Approximate values from a learned model for materials that may not exist (not calculations):

ML-DFT (r2SCAN) gives a neutral Rh vacancy in RhPtGa3 (space group Immm) (Rh-rich) a formation energy of 1.7 eV.

ML-DFT (r2SCAN) gives a neutral vanadium monovacancy (v$_{V}$) in VNiSi (space group Pnma) (at the V-rich extreme) a formation energy of 2.6 eV.

ML-DFT (r2SCAN) predicts that a neutral Al monovacancy (V$_{Al}$) in YAl$_{2}$Ge$_{2}$ (space group I4/mmm) (at the Al-rich extreme) has a formation energy of -0.4 eV.

ML-DFT (r2SCAN) gives a neutral Ta vacancy in Ba7Ta8O24 (space group Pm-3m) (Ta-rich) a formation energy of 0.8 eV.